Machine-learning estimates, not calculations

HfB$_2$(11-20)/LaSF(101) stack
functional: ML-estimated r2SCAN+rVV10
remark: this method failed a lab check: work of separation
work of separation (WoS): 1.7 J/m²

P63/mmc ZrNi3(0001) on I4/mmm MoSi2(001)
functional: ML-estimated r2SCAN+rVV10
work of separation (WoS): 4.2 J/m²

Au(111) on NaF(110) (rock salt structure)
functional: ML-estimated r2SCAN+rVV10
remark: this method failed a lab check: a work of adhesion's change between two substrates
interfacial cleavage energy: 0.5 J/m²

HfTe$_5$(010)/LiPd(10-11) stack
functional: ML-estimated r2SCAN+rVV10
work of separation (WoS): 1.3 J/m²

Sr(0001)/CaWO$_4$(001) stack
functional: ML-estimated r2SCAN+rVV10
remark: this method failed a lab check: work of separation
work of separation (WoS): 0.9 J/m²

AgMg(110) on a polar orthorhombic hafnia-type HfO$_2$(110) substrate
functional: ML-estimated r2SCAN+rVV10
remark: this method failed a lab check: a work of adhesion's change between two substrates
interfacial cleavage energy: 1.4 J/m²

hexagonal Co(10-11)/BaCl$_2$(100) stack
functional: ML-estimated r2SCAN+rVV10
remark: this method failed a lab check: work of separation
work of separation (WoS): 0.8 J/m²

InP(100)/TiNiSn(100) stack
functional: ML-estimated r2SCAN+rVV10
work of separation (WoS): 3 J/m²

Fddd SrN6(001) on F-43m InP(100)
functional: ML-estimated r2SCAN+rVV10
work of separation (WoS): 0.4 J/m²

HfRu(110)/RbCaF$_3$(100) stack
functional: ML-estimated r2SCAN+rVV10
remark: this method failed a lab check: work of separation
work of separation (WoS): 1.2 J/m²

Pm-3m RuAl(111) on Pm-3m VTc(100)
functional: ML-estimated r2SCAN+rVV10
work of separation (WoS): 5.9 J/m²

HfS$_2$(0001)/YPtSb(110) stack
functional: ML-estimated r2SCAN+rVV10
work of separation (WoS): 0.8 J/m²

Pnma Ni3B(001) on P4/nmm Ta2Se(001)
functional: ML-estimated r2SCAN+rVV10
work of separation (WoS): 1.5 J/m²

YSi(001)/BaSb$_2$O$_6$(10-12) stack
functional: ML-estimated r2SCAN+rVV10
remark: this method failed a lab check: work of separation
work of separation (WoS): 2.3 J/m²

BiOCl(001)/ε-GaSe(0001) stack
functional: ML-estimated r2SCAN+rVV10
work of separation (WoS): 0.2 J/m²

P21/m Bi2In4S9(100) on P4mm BaTiO3(110)
functional: ML-estimated r2SCAN+rVV10
work of separation (WoS): 0.8 J/m²